Estimates for ideal, clean interfaces

1. Tl(0001) on a β-silicon nitride-type Si3N4(10−10) substrate: ML-estimated r2SCAN+rVV10 (remark: this method failed its lab check) work of separation 0.81 J/m²
2. Fd-3m CoAl2O4(111)/P63/mmc K3As(0001) interface: ML-estimated r2SCAN+rVV10 work of separation 1.59 J/m²
3. Fm-3m Ag(100)/Pnma GaO2H(100) interface: ML-estimated r2SCAN+rVV10 (remark: this method failed a lab check: work of separation) work of separation 0.57 J/m²
4. Pm-3m NdHg(110)/I-42d CuGaS2(101) interface: ML-estimated r2SCAN+rVV10 (remark: this method failed a lab check: work of separation) work of separation 1.91 J/m²
5. P63/mmc MnSb(10-10)/Fm-3m K2PdCl6(110) interface: ML-estimated r2SCAN+rVV10 (remark: this method failed a lab check: work of separation) work of separation 1.13 J/m²
6. Fd-3m Bi2Ru2O7(111) on P63/mmc Zr2N2S(0001): ML-estimated r2SCAN+rVV10 (remark: this method failed a lab check: work of separation) work of separation 2.43 J/m²
7. P63/mmc ZrNi3(10-11)/C2/m MnPS3(001) interface: ML-estimated r2SCAN+rVV10 (remark: this method failed a lab check: work of separation) work of separation 2.14 J/m²
8. C2/c Nb2O5(111) on R-3m RbTmO2(10-14): ML-estimated r2SCAN+rVV10 work of separation 1.26 J/m²